Surrogate-model predictions

According to surrogate r2SCAN meta-GGA, vanadium interstitial migration in rutile GeO₂ (q=0) has a migration barrier of 0.96 eV.